Output of a DFT surrogate for materials that may not exist (not simulated directly)

ML-r²SCAN run on Mo₃AlV₂ (Cmmm) finished: shear modulus = 73 GPa
ML-HSE06+SOC run on Al0.5Ga0.5As0.125P0.875/In0.25Al0.125Ga0.625As0.875P0.125 on GaP(110) (remark: this method failed a lab check) finished: conduction band offset E_c(In₀.₂₅Al₀.₁₂₅Ga₀.₆₂₅As₀.₈₇₅P₀.₁₂₅) − E_c(Al₀.₅Ga₀.₅As₀.₁₂₅P₀.₈₇₅) = -0.1 eV
ML-r²SCAN run on Ga₃Co₁₅B₂₁Ir₂₈ (Amm2) finished: predicted band gap = 0.0 eV
ML-r²SCAN run on Be₃Si/a-Al₂O₃ stack (remark: a learned potential made the glass; this method failed a lab check) finished: gate electrode EWF = 3.6 eV
ML-r2SCAN and r2SCAN+rVV10 run on CuYBaSi₃Se₃S₃ (P2₁/m) finished: static ε_r = 12
ML-r2SCAN+rVV10 run on Cd3Zn5Br16 (P21/m) finished: electron effective mass = 0.3 m₀
ML-r2SCAN+rVV10 run on CuNb₂HfLi₂AsO₁₁ (P-1) finished: predicted band gap = 1.2 eV
ML-r²SCAN run on Ca5Ag3 on BAs(110) finished: interfacial energy = -0.8 J m⁻²
ML-HSE06+SOC run on gallium nitride/CdZnO (Cd content 6.25%) heterostructure grown on GaSb(10−10) (remark: this method failed a lab check) finished: conduction band offset E_c(Cd₀.₀₆₂₅Zn₀.₉₃₇₅O) − E_c(GaN) = -0.2 eV
ML-r2SCAN+rVV10 run on amorphous TeBHfLaON (23.8 at.% Te, 5 at.% B, 4.3 at.% Hf, 2.9 at.% La, 55.6 at.% O and 8.3 at.% N) (remark: a learned potential made the glass) finished: mass density = 5.7 g/cc
ML-r2SCAN+rVV10 with HSE06 band edges run on cubic lithium chloride (100) with a cubic cobalt aluminate (100) overlayer finished: valence band offset E_v(CoAl₂O₄) − E_v(LiCl) = 0.9 eV
ML-r2SCAN with HSE06's shift run on amorphous B60Al19Mg12Co9 oxide (remark: a learned potential made the glass; this method failed a lab check) finished: predicted Tauc-plot optical bandgap = 5.2 eV
ML-r2SCAN with HSE06 band edges run on Ga4SnO7 (Pmn21), Sb on Sn's site (remark: further charges may be stable) finished: transition level ε(1+/0) measured from the VBM = 2.9 eV
ML-r2SCAN+rVV10 run on In₃Y₇Ca₂Te₈Se₉ (Cmc2₁) finished: predicted band gap = 1.4 eV
ML-r²SCAN run on Re₅Ba₆OS₁₅ (C222₁) finished: electron effective mass = 5 m₀
ML-r²SCAN run on a-SiO₂/a-HfO₂ heterostructure with a ternary oxide interlayer of 75 cation% Pr and 25 cation% P (remark: a learned potential made the glass; this method failed a lab check; the HfO2 is largely crystalline) finished: threshold voltage shift = -0.52 V